Within ML-r2SCAN+rVV10, Cd3HgTe2S2 (space group I-4m2, no. 119) is found to have an electron effective mass in the ab plane of 0.078 m_0.
Sr4BiSe2Br (space group I4/mmm) was studied in ML-r2SCAN+rVV10, where its electron effective mass in the ab plane equals 0.35 m_0.
Within ML-r2SCAN+rVV10, Cs3KAu2H6 (space group P-3m1, no. 164) is found to have an electron effective mass in the ab plane of 0.71 m_0.
SrInAlF6 (space group P312, no. 149) was studied in ML-r²SCAN, where its electron effective mass in the ab plane equals 0.88 m_0.
Within ML-r2SCAN+U+rVV10, Rb2NiBr5 (space group I4mm, no. 107) is found to have an electron effective mass in the ab plane of 1.36 m_0.
Within ML-r2SCAN+rVV10, Ca4Sb2Te (space group I-42d, no. 122) is found to have an electron effective mass in the ab plane of 1.69 m_0.
BiCoV2O8 (space group P-3m1) was studied in ML-r²SCAN, where its electron effective mass in the ab plane equals 4.9 m_0.
Ac2PH2I (space group P-3m1, no. 164) was studied in ML-r²SCAN, where its electron effective mass in the ab plane equals 0.43 m_0.
CsMg4Sb3 (space group P4/mmm, no. 123) was studied in ML-r2SCAN+rVV10, where its electron effective mass in the ab plane equals 0.278 m_0.
NaGaHfBr6 (space group P-31c, no. 163) was studied in ML-r2SCAN+rVV10, where its electron effective mass in the ab plane equals 2.18 m_0.
Within ML-r2SCAN+rVV10, BaYSe2F (space group P4/mmm, no. 123) is found to have an electron effective mass in the ab plane of 0.285 m_0.
MgMn3O7 (space group R-3, no. 148) was studied in ML-r2SCAN+U+rVV10, where its electron effective mass in the ab plane equals 1.69 m_0.
Within ML-r²SCAN, TmPO4 (space group I-4, no. 82) is found to have an electron effective mass in the ab plane of 0.59 m_0.
Within ML-r2SCAN+U+rVV10, CsRb2Mn3Cl9 (space group R-3m, no. 166) is found to have an electron effective mass in the ab plane of 3.9 m_0.
Within ML-r²SCAN, Ba4TmMnNbS9 (space group P321) is found to have an electron effective mass in the ab plane of 3.6 m_0.
Sr8BiAs3Ru4O24 (space group I4/m, no. 87) was studied in ML-r2SCAN+U, where its electron effective mass in the ab plane equals 3.5 m_0.